Output of a DFT surrogate for real and hypothetical materials.

| Formula | Space group | Case | Method | Ionization potential [eV] |
|---|---|---|---|---|
| LiCeMnSe$_3$ | Cmcm, No. 63 | (010) surface | ML-DFT (r2SCAN) | 4.31 |
| Y$_2$MgSiO$_6$ | Cm, No. 8 | (001) surface | ML-r²SCAN+U+rVV10 | 5.77 |